Rough figures, taken from calculations and perturbed at random

With approximate HSE06, we obtain for a nearest-neighbor pair of substitutional La on the Hf sublattice and a F_O substitution in m-HfO2 (remark: the host may rearrange around F_O–La_Hf(+2); the host may rearrange around La_Hf(+1)) a defect-pair binding energy for F_O(+1) + La_Hf(+1) → F_O–La_Hf(+2) of 0.33 eV.
Calculations on a pair made of a vanadium substitutional on silicon and interstitial carbon in 4H-silicon carbide (space group P63mc) with approximate HSE06 yield a binding energy (positive if they attract) (vanadium_Si(0) + C_i(+1) → vanadium_Si–C_i(+1)) of 1.65 eV.
With approximate HSE06, we obtain for a nearest-neighbor pair of Y at a Hf site and W in place of one Hf atom in HfZrO4 (space group Pc) (an ordered alloy) (remark: some electrons of W_Hf–Y_Hf(-4) may be the host's own; some electrons of W_Hf(-3) may be the host's own) a fixed-charge binding energy (q = -4) of -0.43 eV.
With approximate HSE06, we obtain for the C_Al substitutional defect paired with the Ge_Al substitutional defect at nearest-neighbour distance in α-Al2O3 (space group R-3c) a binding energy with pair and constituents neutral of 1.83 eV.
With approximate HSE06, we obtain for fluorine at a nitrogen site next to an iron atom occupying a gallium site in wurtzite GaN (space group P63mc) a binding energy (positive if they attract) (F_N(+2) + Fe_Ga(0) → F_N–Fe_Ga(+2)) of -0.35 eV.